Estimates from a network trained on simulations for known or invented materials (not simulated directly).

With ML-r2SCAN+rVV10, we obtain for amorphous aluminum lanthanum yttrium hafnium oxynitride (La/(Al+La+Y+Hf) = 0.27, Y/(Al+La+Y+Hf) = 0.27, Hf/(Al+La+Y+Hf) = 0.1, N/(N+O) = 0.21) (remark: a learned potential made the glass) a material density of 5.4 g/cm3.
Calculations on rhombohedral Ba7MgBi2B6O21 in R-3, #148 with ML-DFT-r2SCAN (remark: without LO-TO splitting) yield a highest phonon wavenumber at q = 0 (without LO–TO splitting) of 1248 1/cm.
With ML-DFT-r2SCAN, we obtain for tetragonal CuAlSnS4 in I-4, #82 a low-frequency dielectric constant of 9.
With ML-DFT-r2SCAN, we obtain for amorphous Fe0.53B0.37C0.06Cr0.04 (remark: a learned potential made the glass; the modulus is about 15% above a fully relaxed glass's) a Young modulus of 229 GPa.